Values estimated by a neural network for known or invented materials:

When a dilute Fe solute in Cu in Fm-3m is calculated with ML-r²SCAN, the solution energy relative to the elemental solute is 0.73 eV. When the (111) surface of Cu3Au in Pm-3m is calculated with ML-r²SCAN, the ΔE_H* (r2SCAN) is -0.28 eV. When VAgTeSeO8 in #156 is calculated with ML-r²SCAN, the ΔEf is -1.14 eV per atom. When the (111) surface of Y2TaSn in Fm-3m is calculated with ML-r²SCAN, the vacuum work function is 3.32 eV. When the (111) surface of Rb3Mn2Ge4Br15 in P4/nmm is calculated with ML-r2SCAN+rVV10, the γ_surf is 0.23 J m⁻². We ran ML-r²SCAN on SbOF in R3 and found that its optical dielectric constant is 3.41. We ran ML-HSE on BaLa2Al2TiO9 in #158 and found that its predicted energy gap is 4.65 eV. When NaLiHAuS5 in C2 is calculated with ML-r²SCAN, the modulus of rigidity is 8.6 GPa. We ran ML-r2SCAN+rVV10 on Rb2CaGeSe4 in #40 and found that its B0 is 22.5 GPa. We ran ML-r²SCAN on amorphous Hf61B39 oxide (remark: a learned potential made the glass) and found that its static relative permittivity is 12.9. When Pb(111) deposited on NbB(111) is calculated with ML-r2SCAN+rVV10 (remark: this method failed a lab check), the reversible work per unit area to separate the interface into two free surfaces is 1.86 J m⁻². We ran ML-r²SCAN on bismuth orthoniobate in #18 and found that its electronic contribution to the dielectric constant from r2SCAN is 5.70. When Ni2AlO4 in #227 is calculated with ML-r²SCAN (remark: without LO-TO splitting), the highest optical phonon frequency at Γ is 739 cm^-1. We ran ML-r²SCAN on the a-HfO2–largely disordered Tl interface (remark: a learned potential made the glass) and found that its work of separation with slabs frozen at the interface geometry is 0.32 J m⁻². We ran ML-r²SCAN on Sc5ON4 in I4/m and found that its modulus of rigidity is 163 GPa. When ZrRu on InAlAs2(110) is calculated with ML-r2SCAN with HSE06 band edges (remark: this method failed a lab check), the φBn is 0.40 eV.